non-crystalline Ge5Si6Se26S63 (at.%) by ML-r2SCAN+D3 (remark: a learned potential made the glass) -> formation energy per atom (ΔEf) -0.08 eV per atom
GaP/amorphous AlO0.91N0.39 interface by ML-r2SCAN with hybrid band edges (remark: a learned potential made the glass; this method failed a lab check) -> conduction band offset Ec(insulator) − Ec(semiconductor) 1.35 eV
C6H15SSb (space group Imm2), interstitial S, in the growth that favours it most by ML-r2SCAN+rVV10 with HSE06 band edges (remark: further charges may be stable) -> midgap formation energy 1.10 eV
Hg0.375Mg0.625Se/In0.6875Al0.0625Ga0.25As on GaAs0.25Sb0.75(001) by ML-HSE06+SOC (remark: this method failed a lab check) -> valence band offset Ev(first layer) − Ev(second layer) -0.93 eV
hexagonal V2NAs (space group P6_3/mmc) by ML-r2SCAN, from the Fermi surface -> average plasma frequency ωp 2.92 eV
rhombohedral YOF(0001) with a hexagonal K3Sb(0001) overlayer by ML-r2SCAN+rVV10 (remark: this method failed a lab check) -> W_sep 0.23 J/m2
tetragonal LaScPd6 (space group P4/mmm) by ML-r2SCAN -> Drude plasma frequency 4.05 eV
NaLuTe2 (space group Fd-3m), N on Te's site by ML-HSE06 (remark: further charges may be stable) -> trap level Et − Ev (0/-) 0.08 eV